Rough figures, taken from calculations and perturbed at random.

Within the approximate DFT-HSE06 approximation, the binding energy (positive if they attract) (between neutral defects) for a nearest-neighbor As_Ge–Al_Ge pair in Ge takes the value about 1.62 eV.
The approximate DFT-HSE06 value of the binding energy (positive if they attract) (between neutral defects) for a nearest-neighbor H_i–Al_Zn pair in cubic ZnS is 2.7 eV.
Here the binding energy (positive if they attract) (between neutral defects) for a nearest-neighbor Lu_Hf–Ca_Hf pair in monoclinic HfO2 (remark: the host may rearrange around Ca_Hf–Lu_Hf(0); the host may rearrange around Ca_Hf(0)) is given by approximate DFT-HSE06 as about 0.5 eV.
Question: For a nearest-neighbor Si_Zr–Cl_O pair in monoclinic ZrO2, what is the binding energy (positive if they attract) (between neutral defects) in approximate DFT-HSE06? Answer: about 1.3 eV.
For the binding energy (positive if they attract) (between neutral defects) for a nearest-neighbor Ga_Si–As_Si pair in Si, the approximate DFT-HSE06 value is about 1.97 eV.
Q: What is the approximate DFT-HSE06 binding energy (positive if they attract) (between neutral defects) for interstitial F next to interstitial O in 4H-SiC (P63mc)? A: about 1.44 eV.
For F on O's site next to F on O's site in theta-Al2O3 (C2/m), the binding energy (positive if they attract) (between neutral defects) at the approximate DFT-HSE06 level of theory is 1.71 eV.
[approximate DFT-HSE06] The binding energy (positive if they attract) (between neutral defects) for Ca on Al's site next to N on O's site in alpha-Al2O3 (R-3c) is 1.43 eV.
According to approximate DFT-HSE06, the binding energy (positive if they attract) (between neutral defects) for a nearest-neighbor S_C–As_C pair in cubic diamond (C) (remark: As_C–S_C(0) has rearranged away from the named sites; the host may rearrange around As_C–S_C(0)) equals about 3.7 eV.
Within the approximate DFT-HSE06 approximation, the binding energy (positive if they attract) (between neutral defects) for Ga on Al's site next to Zn on Al's site in alpha-Al2O3 (R-3c) takes the value 0.29 eV.
The table lists the approximate DFT-HSE06 binding energy (positive if they attract) (between neutral defects) for O on As's site next to Si on Al's site in zinc-blende AlAs (F-43m) as 1.65 eV.
Turning to interstitial F next to interstitial F in bixbyite In2O3 (Ia-3) (remark: F_i–F_i(0) can rearrange into a lower defect; F_i–F_i can rearrange into a lower defect; F_i can rearrange into a lower defect), the approximate DFT-HSE06 binding energy (positive if they attract) (between neutral defects) amounts to about -0.34 eV.
According to approximate DFT-HSE06, the binding energy (positive if they attract) (between neutral defects) for Ge on In's site next to Zr on In's site in bixbyite In2O3 (Ia-3) equals -0.21 eV.
The table lists the approximate DFT-HSE06 binding energy (positive if they attract) (between neutral defects) for a nearest-neighbor N_O–Mg_Al pair in θ-Al2O3 (C2/m) as about 0.9 eV.
Property: binding energy (positive if they attract) (between neutral defects); system: a nearest-neighbor Zn_Ga–S_N pair in GaN; approximate DFT-HSE06 value: 3.40 eV.
For the binding energy (positive if they attract) (between neutral defects) for a nearest-neighbor Zn_In–S_P pair in InP, the approximate DFT-HSE06 value is 1.7 eV.
With approximate DFT-HSE06, the binding energy (positive if they attract) (between neutral defects) for a nearest-neighbor V_O–V_O pair in α-Al2O3 (R-3c) is 0.6 eV.
